Estimates, from a fitted model

Each compound, then its ML-estimated electronic dielectric constant
strontium magnesium iron oxide (Sr2Mg2Fe12O22), 4.83
SiTe5S6, 9.3
Ge3(SbO3)4, 3.83
strontium iron bismuth telluride (Sr2FeBiTe5) [Pnma], 12.6
potassium nickel fluoride (K5Ni2F9), 1.96
Al0.41In0.03Ga0.5432La0.0168N, 4.73
Na2Te3, 9.0
Y2Te3 (yttrium sesquitelluride), 8.9
CdSiSb2, 13.4
NaCs6Ti3FeBr22, 3.73
Sn2Sb2Te4S, 33.1
Eu3P3BrN10, 5.3
barium potassium bismuth fluoride (Ba2K3Bi4F19), 2.71
Pb1.83Mg0.94Nb1.06O6.39, 5.4